## Ni<sub>4</sub>Re<sub>3</sub>Hf<sub>2</sub>B<sub>9</sub> (Im-3m, cubic)
ML-r²SCAN results
cohesive energy with SOC: 6.48 eV per atom

## Ni<sub>4</sub>Pt<sub>3</sub>MgSr<sub>2</sub> (P-4m2, tetragonal)
ML-r²SCAN results
cohesive energy with SOC: 4.26 eV per atom

## Au7RhAl2 (I4/mmm)
ML-r²SCAN results
cohesive energy with SOC: 3.94 eV per atom

## Zr6AgTe (Amm2)
ML-r²SCAN results
cohesive energy with SOC: 5.07 eV per atom

## Y2Au2In (P4/mbm)
ML-r²SCAN results
cohesive energy with SOC: 4.44 eV per atom

## LaSiTe<sub>3</sub> (P2<sub>1</sub>/c, monoclinic)
ML-r²SCAN+rVV10 results
cohesive energy with SOC: 4.12 eV per atom

## La<sub>4</sub>AuSeBa<sub>2</sub> (P2/m, monoclinic)
ML-r²SCAN results
cohesive energy with SOC: 3.95 eV per atom

## RuPd<sub>4</sub>W (F-43m, cubic)
ML-r²SCAN results
cohesive energy with SOC: 4.94 eV per atom

## In<sub>2</sub>PtY (P4/nmm, tetragonal)
ML-r²SCAN+rVV10 results
cohesive energy with SOC: 4.50 eV per atom

## YbAsN2 (R-3m)
ML-r²SCAN results
cohesive energy with SOC: 4.24 eV per atom

## TmPRhIr (I-4m2, tetragonal)
ML-r²SCAN results
cohesive energy with SOC: 5.95 eV per atom

## Ta<sub>4</sub>Ca<sub>3</sub>O<sub>12</sub> (Im-3, cubic)
ML-r²SCAN results
cohesive energy with SOC: 6.90 eV per atom

## SnZnTi<sub>4</sub>C<sub>2</sub> (P-6m2, hexagonal)
ML-r²SCAN results
cohesive energy with SOC: 5.52 eV per atom

## Zr<sub>3</sub>ScTe<sub>6</sub> (R-3, rhombohedral)
ML-r²SCAN results
cohesive energy with SOC: 4.46 eV per atom

## TiCaTeO<sub>6</sub> (P312, trigonal)
ML-r²SCAN results
cohesive energy with SOC: 5.28 eV per atom

## Bi<sub>3</sub>Ni<sub>9</sub>Zr<sub>5</sub>Te<sub>2</sub> (Pccm, orthorhombic)
ML-r²SCAN results
cohesive energy with SOC: 4.65 eV per atom

## Zn<sub>8</sub>Be<sub>2</sub>YO<sub>11</sub> (P4<sub>2</sub>nm, tetragonal)
ML-r²SCAN results
cohesive energy with SOC: 4.44 eV per atom

## Rh<sub>6</sub>CuCr<sub>2</sub> (Im-3, cubic)
ML-r²SCAN results
cohesive energy with SOC: 4.75 eV per atom

## ZnTe2 (Pnnm)
ML-r²SCAN+rVV10 results
cohesive energy with SOC: 2.29 eV per atom

## Sc3Nb2NiSb3 (P2)
ML-r²SCAN results
cohesive energy with SOC: 4.82 eV per atom

## IrO<sub>8</sub> (I4/mmm, tetragonal)
ML-r²SCAN results
cohesive energy with SOC: 3.45 eV per atom

## Y3CuZn2 (P4/mmm)
ML-r²SCAN results
cohesive energy with SOC: 3.51 eV per atom

## BaB2Te2Se6 (P-1)
ML-r²SCAN+rVV10 results
cohesive energy with SOC: 3.71 eV per atom

## CuSnSb<sub>12</sub>Ir<sub>4</sub> (Pmm2, orthorhombic)
ML-r²SCAN results
cohesive energy with SOC: 3.74 eV per atom

## V<sub>3</sub>FeSe<sub>8</sub> (R-3m, rhombohedral)
ML-r²SCAN+rVV10 results
cohesive energy with SOC: 4.09 eV per atom

## IrRh<sub>3</sub>Ca<sub>2</sub> (R-3m, rhombohedral)
ML-r²SCAN results
cohesive energy with SOC: 4.87 eV per atom

## ZnAg<sub>14</sub>Sb (Amm2, orthorhombic)
ML-r²SCAN results
cohesive energy with SOC: 2.75 eV per atom

## La2RhBi4Si3 (P-4m2)
ML-r²SCAN results
cohesive energy with SOC: 3.78 eV per atom

## GaInS<sub>2</sub> (I4/mcm, tetragonal)
ML-r²SCAN+rVV10 results
cohesive energy with SOC: 3.54 eV per atom

## SbTl2TaSe4 (P-42m)
ML-r²SCAN+rVV10 results
cohesive energy with SOC: 3.60 eV per atom

## CaY2Zr3Al9Pd6 (Amm2)
ML-r²SCAN results
cohesive energy with SOC: 4.79 eV per atom

## IrMg<sub>2</sub>Sc<sub>3</sub> (Cmmm, orthorhombic)
ML-r²SCAN results
cohesive energy with SOC: 4.07 eV per atom